Approximate values from a learned model for known or invented materials (not simulated directly):

| compound | space group | system | method | remark | result |
|---|---|---|---|---|---|
| a-SiO2/a-HfO2 (oxide layer: 75% Zr + 25% Ge) | - | - | ML-DFT-r2SCAN | a learned potential made the glass; this method failed a lab check; the HfO2 is largely crystalline | threshold voltage shift -0.095 V |
| tetragonal Pt2Si (101)/cubic ZnAl2S4 (111) interface | - | - | ML-r2SCAN+rVV10 with HSE06 band edges | this method failed a lab check | E_c − E_F at the interface 1.84 eV |
| CaV3O6 | C2/m | - | ML-DFT-HSE06 | - | predicted E_g 1.69 eV |
| amorphous Sb25Ge13Se35Te27 | - | - | ML-r2SCAN+rVV10 | a learned potential made the glass | modulus of elasticity in tension 19.0 GPa |
| AgZnInSe3 | Cm | Li at the Zn position, at the defect's most favorable μ limit | ML-r2SCAN+rVV10 with HSE06 band edges | further charges may be stable | E_form (E_F at midgap) 0.13 eV |
| Rb3LiPu2S6 | C2/m | - | ML-r2SCAN+rVV10 | - | formation energy -1.72 eV/atom |
| Mo (110) coating on Pb-terminated PbTiO3 (100) | - | - | ML-r2SCAN+rVV10 | this method failed a lab check | interfacial work of separation 1.28 J/m² |
| PbTiO3 (lead titanate) | I4/m | C at the O position | ML-DFT-HSE06 | further charges may be stable | (+/0) defect level above the top of the valence band 2.27 eV |
| Ba0.5Pb0.5Sn0.5Ti0.5O3/YLuO3 on Ba0.5Pb0.5TiO3(001) | - | - | an ML model of a dielectric-dependent hybrid + SOC | this method failed a lab check | ΔE_c (YLuO3 relative to Ba0.5Pb0.5Sn0.5Ti0.5O3) 2.66 eV |
| amorphous Sb15In25Se34Te26 | - | - | ML-r2SCAN with HSE06's shift | a learned potential made the glass; this method failed a lab check | predicted Tauc bandgap E_g 1.05 eV |
| Sc2Mn3Ir3Cl19 | C2 | (101) slab | ML-DFT-r2SCAN | - | surface formation energy 0.30 J/m² |
| In2GaAg2Te5 | P-1 | Ag_i diffusion, ion charge: 1, path: the easiest | ML-HSE06 on a learned potential's paths | - | diffusion barrier 0.23 eV |
| Ba7NiO8 | P4/mmm | Ba vacancy (Va_Ba) diffusion, ion charge: 2, path: the easiest | ML-HSE06 on a learned potential's paths | - | diffusion barrier 1.23 eV |
| CuHfO3 | P63cm | - | ML-GW (G0W0@r2SCAN) | - | predicted E_g 1.67 eV |
| Bi3VF6 | R-3 | - | ML-r2SCAN+U and HSE06 | - | total (electronic + ionic) dielectric constant 17.2 |
| V2GaCu17 | P321 | - | ML-DFT-PBEsol | - | elastic shear modulus 60 GPa |
| ZnO (10-10) covered by TiRh3 | - | - | ML-r2SCAN with HSE06 band edges | this method failed a lab check | E_c − E_F at the interface -0.16 eV |
| Cr2IrTe6 | C2/m | neutral vacant Cr site, Cr-rich regime | ML-DFT-r2SCAN | - | energy of formation 2.34 eV |
| K2Al4O7 | P21/c | - | ML-r2SCAN+rVV10, averaged at 300 K | - | average hole effective mass 5.4 m_0 |
| MgPd3Ga2 | P4/mmm | - | ML-DFT-r2SCAN | - | elastic shear modulus 37.8 GPa |
| Zn3CrTeAu9 | P2/m | (10-1) slab | ML-r2SCAN+rVV10 | - | surface formation energy 0.96 J/m² |
| CaWO4 (calcium tungstate) | P2/c | F at the O position | ML-r2SCAN with HSE06 band edges | further charges may be stable | (+/0) defect level above the top of the valence band 3.91 eV |
| Pb4Bi2Te7 | P63cm | calculated at 300 K | ML-DFT-r2SCAN | - | k_L (no isotope scattering) 0.65 W/mK |
| MgZnS2 | P3m1 | - | ML-r2SCAN and r2SCAN+rVV10 | - | total (electronic + ionic) dielectric constant 7.5 |
| Al2SiO5 | P-1 | In at the Al position | ML-r2SCAN with HSE06 band edges | further charges may be stable | (0/−) defect level above the top of the valence band 6.54 eV |
| Ti6In2Ge | P-62m | - | ML-DFT-r2SCAN | - | formation energy -0.32 eV/atom |
| TiN (001) coating on BeAl2O4 (101) | - | - | ML-r2SCAN+rVV10 | this method failed a lab check | interfacial work of separation 1.32 J/m² |
| SrAg2CuF6 | P21/c | - | ML-DFT-r2SCAN | - | high-frequency dielectric constant 2.85 |
| ScTa2N3 | C2/m | - | ML-DFT-r2SCAN | - | bulk modulus B_0 307 GPa |
| Hf10Al3Au3 | P-62m | (10-10) surface | ML-DFT-r2SCAN | - | electron work function 4.41 eV |
| tetragonal RuO2 (100)/rhombohedral KYS2 (10-14) interface | - | - | ML-r2SCAN+rVV10 | this method failed a lab check | interfacial work of separation 0.98 J/m² |
| Ti3Pd4AuSe6 | Cmmm | - | ML-DFT-r2SCAN | - | elastic shear modulus 28.8 GPa |